Neither calculated nor measured, every value below is a machine-learned model's estimate of what the named method would find. Some random noise has been added.

Entry for a single Si vacancy as a nearest neighbour of Re occupying one Si site in SiGe, ordered as zinc blende (the real alloy is random): estimated HSE06 complex binding energy (sum of the two neutral formation energies minus that of the neutral pair) = 0.8 eV.
The entry for germanium containing a single Al interstitial and a substitutional Cr atom as nearest neighbours (remark: all defects neutral) records the estimated HSE06 defect-pair binding energy as 2.5 eV.
The estimated HSE06 result for the pair binding energy (energy of the isolated neutral defects minus that of the neutral pair) of SiGe, ordered as zinc blende (the real alloy is random) containing one Na atom in place of a host Si atom and substitutional Al on the Si site as nearest neighbours is 0.84 eV.
The overall binding energy that estimated HSE06 assigns to a dopant-vacancy complex of composition P2AsV in Ge (remark: all defects neutral) is 4.6 eV.
The binding energy (cost of moving the two defects far apart, all species neutral) that estimated HSE06 assigns to a single N atom replacing Ge next to P substituting for Ge in Ge is 1.5 eV.
Property: incremental binding energy (separate cluster and interstitial minus the combined complex, all neutral); system: one N atom in an interstitial position added to a vacancy whose nearest neighbours include two B in germanium; estimated HSE06 value: about 3.5 eV.
Applied to a pair of adjacent defects in Si (Fd-3m) comprising a single Cu atom replacing Si and interstitial Al, estimated HSE06 gives the complex binding energy (sum of the two neutral formation energies minus that of the neutral pair) as 3.14 eV.
System: Ru occupying one Ge site next to the Y-on-Ge substitution in SiGe, ordered as zinc blende (the real alloy is random); functional: estimated HSE06; pair binding energy (energy of the isolated neutral defects minus that of the neutral pair): 0.9 eV.
The entry for an interstitial Ag atom added to the vacancy-dopant cluster Mg2V in silicon records the estimated HSE06 interstitial trapping energy (energy before capture minus energy after, neutral charge states throughout) as about 2.9 eV.
For reference, the estimated HSE06 interstitial binding energy (relative to the existing neutral cluster and a distant neutral interstitial, positive if bound) for a vacancy decorated with two Te on adjacent substitutional sites in Si after capturing the Cr_i defect is 1.2 eV.
As for the 1NN complex of the Co_i defect with interstitial F in SiGe (F-43m), the pairing energy (isolated neutral defects minus neutral pair, positive if bound) with estimated HSE06 comes out at 0.5 eV.
With exchange and correlation described by estimated HSE06, the binding energy (drop in energy from two distant neutral defects to one neutral pair) for the Nb_i defect immediately neighbouring one H atom in an interstitial position in silicon is 1.5 eV.
If you need the binding energy (energy released when two neutral defects form a neutral pair) for the nearest-neighbour configuration of vanadium on the Si sublattice and the Mn_Si substitutional defect in Si (Fd-3m), estimated HSE06 gives about 2.98 eV.
